Estimates, from a fitted model

# ML-estimated Debye θ [K]; ML-estimated thermal conductivity [W/(m K)]; ML-estimated melting point [K]
Ni₄Sb₅.₂₄Zn₆.₇₆ 274, 38.2, 1000
ScTiPN₃ 692, 8.1, 1900
Ta2W 293, 48.6, 3200
hexagonal SrZnGe (P6/mmm, hexagonal) 291, 3.21, 1300
Ca2PdO4 456, 4.19, 1800
PtZrSi₂O₈ 503, 6.7, 1800
ScPb₂RuO₆ 346, 2.35, 1700
monoclinic K₃NbNi₂O₆ (C2/m, monoclinic) 392, 2.09, 1600
Mn₃F 396, 6.3, 1500
Na₂ScAsO₆ 520, 3.25, 1400
Nb₀.₉₅W₀.₀₅As₂ 449, 8.2, 1800
RbSrSb 165, 1.12, 1300
tetragonal RbC₃ (I4/mcm, tetragonal) 212, 4.49, 1000
cubic Ce₃.₈₅Lu₀.₁₅IrCd (F-43m, cubic) 155, 0.75, 1100
Be₂MnZn₂As₂O₂ 335, 3.82, 1400
MgCu₂Si 417, 69, 1100
Cd3Pt7 234, 40.3, 1500
BiPr₃ 166, 6.0, 1700
Nd₂Zn₃Si₅ 383, 19.0, 1300
TaAlPt2 227, 13.9, 2000
Ti2CSe 621, 21.2, 2500
KGeAs 257, 2.20, 920
cubic Ni₀.₇₈Ru₀.₂₂ (Fm-3m, cubic) 444, 43.7, 1600
CeSiAu 250, 2.73, 1600